Rough figures, taken from calculations and perturbed at random.

For zinc replacing gallium neighboring interstitial hydrogen in wurtzite GaN, the binding energy (positive if they attract) (Fermi level at the conduction band's bottom) expected from approximate HSE06 is 0.6 eV.
Approximate HSE06 puts the binding energy (positive if they attract) (Fermi level at the valence band's top) for S on N's site next to Zn on Al's site in wurtzite AlN (P63mc) at about 0.32 eV.
The approximate HSE06 number for the binding energy (positive if they attract) (As_C(+1) + v_C(-1) → As_C–v_C(0)) of a substitutional arsenic impurity neighboring a vacancy in diamond (C) is about 7.06 eV.
In the approximate HSE06 description of silicon replacing aluminum neighboring yttrium replacing aluminum in wurtzite AlN (P63mc, #186), the binding energy (positive if they attract) (Fermi level at mid-gap) is -0.3 eV.
If approximate HSE06 is used for aluminum replacing zinc neighboring nitrogen replacing oxygen in B4 ZnO (remark: the host may rearrange around N_O(+3)), the resulting binding energy (positive if they attract) (Fermi level at the valence band's top) is about -1.7 eV.
Evaluating the binding energy (positive if they attract) (P_Si(-3) + H_i(-1) → P_Si–H_i(-4)) for P on Si's site next to interstitial H in HfSiO4 (I41/amd) (remark: some electrons of P_Si–H_i(-4) may be the host's own; some electrons of P_Si(-3) may be the host's own) with approximate HSE06 gives about -0.44 eV.
For the binding energy (positive if they attract) (Fermi level at the conduction band's bottom) of germanium replacing gallium neighboring magnesium replacing gallium in alpha-GaN, approximate HSE06 yields about 0.45 eV.
The approximate PBE0 data give the binding energy (positive if they attract) (O_N(+1) + N_i(0) → O_N–N_i(+1)) for oxygen replacing nitrogen neighboring interstitial nitrogen in wurtzite AlN (remark: the host may rearrange around O_N–N_i(+1)) as about 0.45 eV.
The approximate HSE06 binding energy (positive if they attract) (As_N(0) + C_N(-1) → As_N–C_N(-1)) for As on N's site next to C on N's site in wurtzite GaN (P63mc) is 0.07 eV.
Turning to a substitutional boron impurity neighboring a substitutional nitrogen impurity in alpha-Ge, the approximate HSE06 binding energy (positive if they attract) (Fermi level at mid-gap) amounts to about 0.17 eV.
For phosphorus replacing silicon neighboring vanadium replacing silicon in 4H-SiC, the approximate r2SCAN binding energy (positive if they attract) (P_Si(+1) + vanadium_Si(+1) → P_Si–vanadium_Si(+2)) is -0.46 eV.
The binding energy (positive if they attract) (Al_Si(-1) + Be_Si(0) → Al_Si–Be_Si(-1)) for Al on Si's site next to Be on Si's site in 4H-SiC (P63mc), according to approximate HSE06, is about -0.08 eV.
When N on O's site next to N on O's site in Cu2O (Pn-3m) is treated with approximate HSE06, the binding energy (positive if they attract) (N_O(0) + N_O(0) → N_O–N_O(0)) is about 0.1 eV.
In the approximate HSE06 description of sodium replacing zinc neighboring the zinc vacancy in wurtzite ZnO (remark: a level of Na_Zn may be missing), the binding energy (positive if they attract) (Fermi level at mid-gap) is about -0.19 eV.
